Estimates, from a fitted model

# ML-estimated thermal conductivity λ [W/(cm K)]; ML-estimated melting temperature T_m [K]; ML-estimated Young's modulus [GPa]; ML-estimated volume per atom [Å³]; ML-estimated Knoop hardness [GPa]
Yb3ScFe3CoO12: 0.0359 1900 190 11.23 10
Cl3OAs: 0.0115 290 15 24.6 1.0
Zn0.2Mg0.8O: 0.096 2500 270 9.43 9
ErAgO2: 0.058 2000 100 15.92 4.9
Lu2C2O7: 0.0363 1600 140 11.68 5.4
NdNaIn4Se8: 0.0078 1200 48 26.3 2.2
SmLaO3: 0.0214 2500 160 15.78 6.3
HoMg2Bi2: 0.0325 1300 67 29.0 2.2
Rb3TbF6: 0.0134 1300 37 21.0 1.2
HGe2N3 (Cmc21): 0.190 1400 180 11.28 13
Cu3Sb4Ru3: 0.071 1300 150 17.07 4.8
GaS2N2Cl: 0.0228 460 20 21.0 1.4
Zn5Ge3C2N10: 0.057 1400 140 12.38 9
Cd0.85Be0.15Te: 0.0165 1200 42 31.6 1.1
CoGeSe: 0.069 1300 200 15.76 7.3
Ta3NiSe6: 0.0217 1600 100 19.70 4.3
Al2Tl2HgF10: 0.0098 850 56 14.68 2.3
Cs4PbF6: 0.00430 910 23 25.7 0.9
DyRhZn: 0.211 1400 90 18.67 4.4
Gd2SiGeO7: 0.0213 1900 160 12.30 8
ZrMo13P9: 0.129 2100 300 14.44 12
SrCoRu2P2: 0.140 1600 170 16.63 8
K3Bi2Br9 (P-3m1): 0.00331 780 17 36.2 0.45
Na3AlO3: 0.0305 1400 80 13.13 3.8
Zr1.12Ni0.049Sb0.9Ir0.931: 0.065 2100 180 20.2 8
H4As2O7: 0.0289 520 56 10.19 2.6
ErSI: 0.0202 1700 37 32.1 1.7
Sn3P4: 0.051 880 77 22.5 2.9
Tl3SbSe3 (R3m): 0.00318 630 17 29.5 0.56
CsSn2I5: 0.00368 640 18 41.6 0.44
Nb3.71Al0.29: 0.181 2200 100 17.91 3.0
CaY2O4: 0.0291 2400 170 13.82 7.1